Estimated by a model fitted to DFT

We ran ML-estimated HSE06 on a pair made of a gallium atom occupying an aluminum lattice site and iron in an interstitial position in wurtzite aluminum nitride and found that its association energy ((Ga_Al-Feᵢ) (q = +1) formed from Ga_Al (q = 0) + Feᵢ (q = +1), positive means attraction) is 0.05 eV.
When a pair made of a gold atom occupying a silicon lattice site and a gallium atom occupying a silicon lattice site in 4H-silicon carbide is calculated with ML-estimated HSE06, the association energy ((Au_Si-Ga_Si) (q = -3) formed from Au_Si (q = -2) + Ga_Si (q = -1), positive means attraction) is -0.72 eV.